Estimated by a model fitted to DFT

Calculations on CrO₂(100) [P4₂/mnm]/ZrIr₃(100) [Pm-3m] with estimated r²SCAN+rVV10 yield a work of separation per unit area of 2.86 J m⁻².
With estimated r²SCAN+rVV10, we obtain for TiAl(001) [P4/mmm]/Ni₃Si(100) [Pm-3m] a work of separation per unit area of 5.63 J m⁻².
With estimated r²SCAN+rVV10, we obtain for LaCu₂(0001) [P6/mmm]/Ba₂OTe(001) [P4/nmm] (remark: this method failed a lab check: work of separation) a work of separation per unit area of 0.72 J m⁻².
Calculations on TiN(100) [Fm-3m]/MgI₂(0001) [P-3m1] with estimated r²SCAN+rVV10 (remark: this method failed a lab check: work of separation) yield a work of separation per unit area of 0.35 J m⁻².
Calculations on Cu₃Sn(001) [Pmmn]/IrGe(011) [Pnma] with estimated r²SCAN+rVV10 yield a work of separation per unit area of 2.28 J m⁻².
Calculations on AgTaF₆(001) [P4₂/mcm]/BiGaO₃(100) [Pcca] with estimated r²SCAN+rVV10 yield a work of separation per unit area of 0.8 J m⁻².
With estimated r²SCAN+rVV10, we obtain for Cmcm NbB(001) on Fm-3m Mg2Si(110) (remark: this method failed a lab check: work of separation) a work of separation per unit area of 2.82 J m⁻².
With estimated r²SCAN+rVV10, we obtain for Ag(100) [Fm-3m]/Gd₃BiO₃(20-1) [C2/m] (remark: this method failed a lab check: work of separation) a work of separation per unit area of 1.73 J m⁻².
Calculations on Cr(100) [Im-3m]/InSiTe₃(0001) [P-31m] with estimated r²SCAN+rVV10 (remark: this method failed a lab check: work of separation) yield a work of separation per unit area of 1.36 J m⁻².
With estimated r²SCAN+rVV10, we obtain for YB₄(100) [P4/mbm]/Mo₂C(101) [Pbcn] a work of separation per unit area of 3.8 J m⁻².
With estimated r²SCAN+rVV10, we obtain for P-3m1 Sc2C(01-11) on P-3m1 SrMg2N2(0001) (remark: this method failed a lab check: work of separation) a work of separation per unit area of 1.75 J m⁻².
With estimated r²SCAN+rVV10, we obtain for PdCoO₂(0001) [R-3m]/CaPtF₆(11-20) [R-3] (remark: this method failed a lab check: work of separation) a work of separation per unit area of 1.49 J m⁻².
With estimated r²SCAN+rVV10, we obtain for Pb(111) [Fm-3m]/FePd(001) [P4/mmm] a work of separation per unit area of 2.34 J m⁻².
Calculations on SrAg₅(10-10) [P6/mmm]/AgCl(100) [Fm-3m] with estimated r²SCAN+rVV10 (remark: this method failed a lab check: work of separation) yield a work of separation per unit area of 1.52 J m⁻².
Calculations on Sr(111) in contact with Ru-terminated RuSi(111) with estimated r²SCAN+rVV10 (remark: this method has passed no lab check, and failed one on pairs that react) yield an interface separation energy of 2.51 J m⁻².
With estimated r²SCAN+rVV10, we obtain for Cd(0001) in contact with Sr-terminated SrSnO₃(010) (remark: this method failed a lab check: a work of adhesion's change between two substrates) an interface separation energy of 0.68 J m⁻².